Output of a DFT surrogate (not first-principles results):

Crystal & Symmetry & Method & Remark & Result \\
\hline
interface between CuZn(110) and LiAlO2(100) & - & ML-r2SCAN+rVV10 with HSE06 band edges & - & electron barrier 2.64 eV \\
TbAs(100) contact to 4H SiC(11-20) & - & ML-r2SCAN+rVV10 with HSE06 band edges & this method failed a lab check; 4f levels left out & electron barrier 1.74 eV \\
NiPt4Si & P4/mcc, no. 124 & ML-r2SCAN & - & plasma frequency 4.54 eV \\
BaKNbO6Sn & F-43m, no. 216 & ML-DD-r2SCANH with spin-orbit coupling & - & estimated band gap 5.72 eV \\